Estimates, from a fitted model

For each compound: ML-estimated static dielectric constant; ML-estimated polycrystalline Young's modulus [GPa]; ML-estimated volume per atom [Å³]; ML-estimated thermal conductivity [W/(m K)]
Pb2Sc3GdO8 = 40, 170, 13.7, 1.7
KBS2O8 = 5.2, 40, 13.2, 2.7
YbCrO2.88S0.12 = 20, 230, 11.0, 4.4
SrMn2O3 = 18, 140, 13.1, 3.6
Zr2KAs3O12 = 10, 90, 15.9, 3.5
C10Rb2N4O8Pb3 = 10, 32, 15.8, 1.4
BeZn2Br2O2 [I4/mmm] = 6.1, 44, 19.2, 2.5
orthorhombic Ca0.3Sr0.7MnO3 [Pnma, no. 62] = 39, 230, 11.1, 2.2
Mn0.86Zn0.14O = 17, 140, 11.1, 4.4
hexagonal AlTmO3 [P6_3/mcm, no. 193] = 15, 300, 10.1, 6.2
monoclinic CuH2 [C2/m, no. 12] = 12, 71, 7.6, 5.4
Nd2EuO4 = 22, 140, 15.9, 2.2
MnBa2Ge2O7 = 10, 80, 16.6, 2.0
tetragonal Ba4SbPO [I4mm, no. 107] = 28, 54, 33, 0.74
Ni4PrLa3O10 = 24, 170, 12.4, 2.2
CaSmGaO4 = 15, 150, 13.6, 3.6
Be0.09Mg0.91O = 10, 300, 9.2, 16
Pb2BiTi3ClO9 = 100, 110, 13.9, 1.1
TaYSiO6 = 18, 200, 12.2, 3.6
Ba11As10 = 15, 48, 35, 1.3
monoclinic BeSm2SrO5 [P2_1/c, no. 14] = 21, 180, 12.8, 1.9
CrF6 = 4.6, 19, 13.4, 1.6
Ti0.25Zr0.25Hf0.25Sn0.1875Mn0.0625O2 = 30, 200, 11.3, 2.7
Ga6Al4Sr6S9O12 = 9, 90, 18.5, 2.1
Nd2MnNiO6 [P21/c] = 18, 190, 11.4, 2.9
sodium dimolybdate (Na2Mo2O7) = 9, 59, 14.1, 2.2
Be2LuO4 = 12, 220, 9.8, 5.7
Li1.884Si1.885B0.07O4.929 = 5.5, 120, 11.1, 4.4
Bi4CuHo2Te10 = 58, 50, 32, 0.74
cubic Ni17Ca12O29 [F-43m, no. 216] = 12, 200, 10.9, 9
Li2SiO2(OH)2·4H2O = 5.4, 42, 8.6, 1.4
cubic Lu2FeO4 [Fd-3m, no. 227] = 14, 150, 13.2, 3.9